Task: estimate the ML-HSE06 with spin–orbit coupling result for the InGaAs (31.25% In)/Zn0.1875Mg0.8125S0.5625Se0.4375 interface on GaAs(001) (remark: this method failed a lab check).
Answer: valence band lineup (In0.3125Ga0.6875As measured from Zn0.1875Mg0.8125S0.5625Se0.4375) 2.04 eV

Q: What does ML-HSE06 with spin–orbit coupling give for In0.25Al0.75As0.1875P0.8125/InAs0.75Sb0.25 on InAs0.9375P0.0625(001) (remark: this method failed a lab check)?
A: The valence band lineup (In0.25Al0.75As0.1875P0.8125 measured from InAs0.75Sb0.25) is -0.60 eV.

Task: estimate the ML-HSE06 with spin–orbit coupling result for the SiGe (40.625% Ge)/Al0.0625Ga0.9375As0.75Sb0.25 interface on Cd0.1875Mg0.8125S(110) (remark: this method failed a lab check).
Answer: valence band lineup (Si0.59375Ge0.40625 measured from Al0.0625Ga0.9375As0.75Sb0.25) -0.08 eV

Task: estimate the ML-HSE06 with spin–orbit coupling result for the Al0.1875Ga0.8125As0.25P0.75/GaP interface on GaP(001) (remark: this method failed a lab check).
Answer: valence band lineup (Al0.1875Ga0.8125As0.25P0.75 measured from GaP) 0.11 eV

Task: estimate the ML-HSE06 with spin–orbit coupling result for the In0.125Al0.4375Ga0.4375As/ZnSe interface on GaAs(110) (remark: this method failed a lab check).
Answer: valence band lineup (In0.125Al0.4375Ga0.4375As measured from ZnSe) 0.84 eV

Task: estimate the ML-HSE06 with spin–orbit coupling result for the AlAsSb (43.75% Sb)/InAlP (68.75% In) interface on In0.8125Al0.1875As(001) (remark: this method failed a lab check).
Answer: valence band lineup (AlAs0.5625Sb0.4375 measured from In0.6875Al0.3125P) 0.36 eV

Task: estimate the ML-HSE06 with spin–orbit coupling result for the AlGaN (50% Al)/In0.125Al0.3125Ga0.5625N interface on GaN(0001) (remark: this method failed a lab check).
Answer: valence band lineup (Al0.5Ga0.5N measured from In0.125Al0.3125Ga0.5625N) -0.26 eV

Task: estimate the ML-HSE06 with spin–orbit coupling result for In0.4375Ga0.5625As/In0.0625Al0.9375As0.6875P0.3125 on In0.1875Al0.8125As(001) (remark: this method failed a lab check).
Answer: valence band lineup (In0.4375Ga0.5625As measured from In0.0625Al0.9375As0.6875P0.3125) 0.63 eV

Q: What does ML-HSE06 with spin–orbit coupling give for the GaAsP (75% P)/AlAsP (68.75% P) interface on In0.0625Ga0.9375P(001) (remark: this method failed a lab check)?
A: The valence band lineup (GaAs0.25P0.75 measured from AlAs0.3125P0.6875) is 0.53 eV.

Task: estimate the ML-HSE06 with spin–orbit coupling result for the In0.875Ga0.125As0.4375Sb0.5625/AlGaSb (31.25% Al) interface on InAs(001) (remark: this method failed a lab check).
Answer: valence band lineup (In0.875Ga0.125As0.4375Sb0.5625 measured from Al0.3125Ga0.6875Sb) 0.05 eV

Task: estimate the ML-HSE06 with spin–orbit coupling result for Ge/In0.375Al0.625As0.6875P0.3125 on Si0.75Ge0.25(001) (remark: this method failed a lab check).
Answer: valence band lineup (Ge measured from In0.375Al0.625As0.6875P0.3125) 0.95 eV

Q: What does ML-HSE06 with spin–orbit coupling give for the InGaAs (68.75% In)/ZnMgSe (43.75% Zn) interface on InP(001) (remark: this method failed a lab check)?
A: The valence band lineup (In0.6875Ga0.3125As measured from Zn0.4375Mg0.5625Se) is 1.38 eV.

Task: estimate the ML-HSE06 with spin–orbit coupling result for the GaSb/AlGaSb (37.5% Al) interface on InP(001) (remark: this method failed a lab check).
Answer: valence band lineup (GaSb measured from Al0.375Ga0.625Sb) 0.17 eV

Q: What does ML-HSE06 with spin–orbit coupling give for Hg0.5Cd0.5S0.8125Te0.1875/In0.4375Al0.1875Ga0.375As on InP(001) (remark: this method failed a lab check)?
A: The valence band lineup (Hg0.5Cd0.5S0.8125Te0.1875 measured from In0.4375Al0.1875Ga0.375As) is -0.40 eV.

Task: estimate the ML-HSE06 with spin–orbit coupling result for the In0.4375Al0.3125Ga0.25P/GaAsSb (25% Sb) interface on InP(001) (remark: this method failed a lab check).
Answer: valence band lineup (In0.4375Al0.3125Ga0.25P measured from GaAs0.75Sb0.25) -0.72 eV

Q: What does ML-HSE06 with spin–orbit coupling give for the CdSe/AlAs interface on InP(001) (remark: this method failed a lab check)?
A: The valence band lineup (CdSe measured from AlAs) is -0.43 eV.

Task: estimate the ML-HSE06 with spin–orbit coupling result for the In0.375Ga0.625As0.0625Sb0.9375/InAlAs (75% In) interface on InAs0.625P0.375(001) (remark: this method failed a lab check).
Answer: valence band lineup (In0.375Ga0.625As0.0625Sb0.9375 measured from In0.75Al0.25As) 0.92 eV

Q: What does ML-HSE06 with spin–orbit coupling give for In0.5Al0.5As0.375Sb0.625/GaSb on GaSb(001) (remark: this method failed a lab check)?
A: The valence band lineup (In0.5Al0.5As0.375Sb0.625 measured from GaSb) is -0.37 eV.

Task: estimate the ML-HSE06 with spin–orbit coupling result for the In0.125Al0.875As0.25Sb0.75/AlSb interface on GaSb(110) (remark: this method failed a lab check).
Answer: valence band lineup (In0.125Al0.875As0.25Sb0.75 measured from AlSb) -0.09 eV

Task: estimate the ML-HSE06 with spin–orbit coupling result for the Ge/Si0.1875Ge0.71875Sn0.09375 interface on Si0.75Ge0.25(001) (remark: this method failed a lab check).
Answer: valence band lineup (Ge measured from Si0.1875Ge0.71875Sn0.09375) -0.02 eV

Task: estimate the ML-HSE06 with spin–orbit coupling result for the Al0.0625Ga0.9375As0.0625Sb0.9375/InP interface on InAs0.0625P0.9375(001) (remark: this method failed a lab check).
Answer: valence band lineup (Al0.0625Ga0.9375As0.0625Sb0.9375 measured from InP) 1.19 eV

Task: estimate the ML-HSE06 with spin–orbit coupling result for the HgMgTe (25% Hg)/Hg0.5Mg0.5Se0.125Te0.875 interface on CdTe(001) (remark: this method failed a lab check).
Answer: valence band lineup (Hg0.25Mg0.75Te measured from Hg0.5Mg0.5Se0.125Te0.875) -0.24 eV

Task: estimate the ML-HSE06 with spin–orbit coupling result for the GaAsSb (75% Sb)/GaSb interface on Hg0.4375Mg0.5625Se(110) (remark: this method failed a lab check).
Answer: valence band lineup (GaAs0.25Sb0.75 measured from GaSb) -0.14 eV

Task: estimate the ML-HSE06 with spin–orbit coupling result for the InGaP (50% In)/Hg0.5Mg0.5S0.625Te0.375 interface on InP(001) (remark: this method failed a lab check).
Answer: valence band lineup (In0.5Ga0.5P measured from Hg0.5Mg0.5S0.625Te0.375) 0.09 eV